Predictions of a model fitted to DFT for known or invented materials (not first-principles results):

Ca<sub>7</sub>Mg<sub>3</sub>Si<sub>4</sub>O<sub>20</sub> (space group C2, No. 5) / ML-r2SCAN / predicted band gap E<sub>g</sub> 3.32 eV
Fe<sub>2</sub>Co<sub>2</sub>Mg (space group R-3m, No. 166) / ML-r2SCAN / predicted band gap E<sub>g</sub> 0.00 eV
Na<sub>2</sub>MnO<sub>2</sub> (space group Immm, No. 71) / ML-r2SCAN / predicted band gap E<sub>g</sub> 1.05 eV
AmH<sub>4</sub>I<sub>2</sub>N<sub>10</sub>·4H<sub>2</sub>O (space group C2/c, No. 15) / ML-r²SCAN+rVV10 / predicted band gap E<sub>g</sub> 0.44 eV